Estimates, from a fitted model

Columns: ML-estimated band-gap energy [eV]; ML-estimated volume per atom [Å³]
Mn0.7Ti0.3O2 | 1.25 9.8
Pr2Ru2S7 | 0.81 19.3
cubic GeAsPt [P213] | 0.63 17.5
SnCr4O7 | 2.26 10.9
Sr3Bi4S9 | 1.08 26
In1.65Cu0.3Se2.7 | 1.16 27
CsNdScTlS4 | 2.22 27
Ba0.9B0.1MgBiF | 0.79 26
Br0.64CH5I2.36N2Sn | 1.73 20
Mg0.15Pb0.85S | 1.21 25
Cs3Sb0.1Bi1.9Cl9 | 3.08 34
Mn0.97Cr0.03Br2 | 4.63 27
Cd0.89Cu0.11O | 2.21 13.2
Nd0.001Sr0.998K1.001PO4 | 7.62 14.1
K3Ta1.7Nb0.3AsS11 | 2.08 25
Rb0.98K0.02LuS2 | 4.00 26